Estimated by a model fitted to DFT

Task: estimate the ML-predicted r2SCAN+rVV10 result for rhombohedral nickel(II) sulfide (10$\bar{1}$1)/WC-type molybdenum phosphide (0001).
Answer: work of separation (WoS) 3.7 J/m^2

Task: estimate the ML-predicted r2SCAN+rVV10 result for orthorhombic Ti$_6$Ge$_5$ (110)/marcasite-type nickel diantimonide (010).
Answer: work of separation (WoS) 2.1 J/m^2

Q: What does ML-predicted r2SCAN+rVV10 give for orthorhombic Pd$_7$Se$_4$ (100)/tetragonal silver pertechnetate (001) (remark: this method failed a lab check: work of separation)?
A: The work of separation (WoS) is 0.9 J/m^2.

Q: What does ML-predicted r2SCAN+rVV10 give for monoclinic tantalum triselenide (001)/orthorhombic antiperovskite Sr$_3$SiO (100) (remark: this method failed a lab check: work of separation)?
A: The work of separation (WoS) is 1.5 J/m^2.

Q: What does ML-predicted r2SCAN+rVV10 give for tetragonal copper cadmium tin sulfide (001)/cubic silicon (110)?
A: The work of separation (WoS) is 1.3 J/m^2.

Task: estimate the ML-predicted r2SCAN+rVV10 result for cubic ScAuSn (100)/titanium dioxide (100) [P4$_2$/mnm].
Answer: work of separation (WoS) 1.7 J/m^2

Task: estimate the ML-predicted r2SCAN+rVV10 result for Fm-3m Au(100) on P-3m1 MgAl2C2(10-11) (remark: this method failed a lab check: work of separation).
Answer: work of separation (WoS) 1.9 J/m^2

Q: What does ML-predicted r2SCAN+rVV10 give for bcc niobium (110)/tetragonal Mo$_3$B$_2$ (201)?
A: The work of separation (WoS) is 4.9 J/m^2.

Q: What does ML-predicted r2SCAN+rVV10 give for C15 HfMo$_2$ (110)/perovskite gadolinium orthogallate (001) (remark: this method failed a lab check: work of separation)?
A: The work of separation (WoS) is 3.2 J/m^2.

Task: estimate the ML-predicted r2SCAN+rVV10 result for C15 YPt$_2$ (111)/cubic ZrRu (111).
Answer: work of separation (WoS) 3.6 J/m^2

Task: estimate the ML-predicted r2SCAN+rVV10 result for P6/mmm NbB2(10-11) on Fm-3m PbSe(110) (remark: this method failed a lab check: work of separation).
Answer: work of separation (WoS) 1.1 J/m^2

Task: estimate the ML-predicted r2SCAN+rVV10 result for tetragonal Hf$_2$Ge (101)/cubic ruthenium aluminide (100).
Answer: work of separation (WoS) 5.2 J/m^2

Q: What does ML-predicted r2SCAN+rVV10 give for P6322 Ni3N(0001) on P42/mnm RuO2(101)?
A: The work of separation (WoS) is 2.9 J/m^2.

Task: estimate the ML-predicted r2SCAN+rVV10 result for fcc actinium (100)/cubic LaMg$_2$ (100).
Answer: work of separation (WoS) 1.5 J/m^2

Task: estimate the ML-predicted r2SCAN+rVV10 result for hexagonal thallium indium disulfide (0001)/cubic barium fluoride (111).
Answer: work of separation (WoS) 0.2 J/m^2

Q: What does ML-predicted r2SCAN+rVV10 give for hexagonal tungsten mononitride (0001)/orthorhombic palladium monosilicide (101)?
A: The work of separation (WoS) is 4.1 J/m^2.